Output of a DFT surrogate

an ML model of the study of adsorption in HSE06 (starting from r²SCAN's structures) run on Pd3CrCo2(010) surface in #65 finished: HSE06 ΔE_ads(H) = -0.43 eV
ML-RPBE run on La6Cu6SnPd6Au(101) surface in #51 finished: hydrogen adsorption energy calculated with the RPBE functional = -0.44 eV
ML-RPBE run on ScAs in P-6m2, (0001) surface finished: nitrogen adsorption energy calculated with the RPBE functional = 0.07 eV
ML-RPBE run on Zn6Sb(113) surface in #123 finished: adsorption energy of OH calculated with the RPBE functional = 0.03 eV
ML-DFT-r2SCAN run on Y2Sc2GeS3(031) surface in #71 finished: E_ads of OH (r2SCAN) = -1.52 eV
an ML model of the study of adsorption in HSE06 (starting from r²SCAN's structures) run on MnHf7O16 in P2/m, (201) surface finished: E_ads of NH3 (HSE06) = -1.57 eV
ML-DFT-r2SCAN run on La4Rh3Zn(120) surface in #25 finished: ΔE_F* (r2SCAN) = -2.79 eV
ML-RPBE run on Ca6ZnCdS8(110) surface in #14 finished: nitrogen adsorption energy calculated with the RPBE functional = 1.96 eV
ML-RPBE run on MnFe2B3 in Pmma, (001) surface finished: hydrogen adsorption energy calculated with the RPBE functional = -0.07 eV
ML-RPBE run on HfMnIn3IrPd7(100) surface in #221 finished: hydrogen adsorption energy calculated with the RPBE functional = -0.34 eV
ML-RPBE run on Au3Ni6Zn(113) surface in #11 finished: hydrogen adsorption energy calculated with the RPBE functional = -0.42 eV
ML-RPBE run on CuRu2N6(10-10) surface in #150 finished: hydrogen adsorption energy calculated with the RPBE functional = -0.19 eV